TiOs gate electrode on a-ZrO2
functional: ML-r²SCAN
remark: a learned potential made the glass; this method failed a lab check
effective work function (EWF): 3.91 eV

tetragonal AlAu5Sr2 (space group I4mm)
functional: ML-r²SCAN
Drude plasma energy ħΩ_p: 4.30 eV

rhombohedral Ge3Mg3O12V2 (space group R3)
functional: ML-r2SCAN, quasi-harmonic to first order
direction-averaged linear expansion coefficient α_L(300 K) computed with the r2SCAN functional: 6.4 10⁻⁶/K

orthorhombic AcAsOSr (space group Cmcm)
functional: ML-HSE06
formation energy per atom: -2.24 eV atom⁻¹

largely disordered YNb on amorphous SiO2
functional: ML-r²SCAN
remark: a learned potential made the glass; this method failed a lab check
effective work function (EWF): 3.16 eV

rhombohedral Ca3Gd4O9 (space group R3)
functional: ML-HSE06
clamped-ion dielectric permittivity ε(∞): 3.59

orthorhombic CH5MnO4P (space group Pnma)
functional: ML-HSE06
estimated band-gap energy: 5.24 eV

hexagonal ErInRh (space group P-62m)
functional: ML-r²SCAN
Drude plasma energy ħΩ_p: 3.43 eV